Surrogate-model predictions

formula  method  remark  work of separation [J/m²]
SrSi6N8(110) on a Mg2SiO4(100) substrate  ML-predicted r2SCAN+rVV10  -  2
P63/mmc Ti3Al(0001) on C2/m MnPS3(001)  ML-predicted r2SCAN+rVV10  this method failed a lab check: work of separation  2.7